triclinic FMnP [P-1] was studied in ML-DFT-PBEsol, where its estimated band gap equals 0.0 eV.

orthorhombic Ca4O4SiSn [Pmn21] was studied in ML-DFT-r2SCAN (remark: without LO-TO splitting), where its top optical phonon equals 720 cm-1.

A (021) slab of monoclinic Ba2O7Ta2 [C2/m] (from the bulk band edges) was studied in ML-DFT-HSE06, where its ionization energy equals 7.5 eV.

the amorphous SiO2/HfO2 interface modified by an oxide layer of 50 at.% Ta and 50 at.% Hg on a cation basis was studied in ML-DFT-r2SCAN (remark: a learned potential made the glass; this method failed a lab check; the HfO2 is largely crystalline), where its threshold shift equals -0.61 V.

Within ML-DD-RSH-CAM with spin-orbit coupling, Pb2Gd2O7 [Fd-3m] is found to have an estimated band gap of 3.1 eV.

Within ML-r²SCAN+U+rVV10, monoclinic AgCl4Mn [P2/m] is found to have an energy of formation of -1.1 eV/atom.

monoclinic O7Ru2Ti [P21/c] was studied in ML-DFT-r2SCAN, where its mean electron mass equals 1.2 m_e.

a-SiO2-P2O5-CaO (molar ratio 81.6:11.7:6.7) was studied in ML-r²SCAN+rVV10 (remark: a learned potential made the glass), where its Young's modulus equals 60 GPa.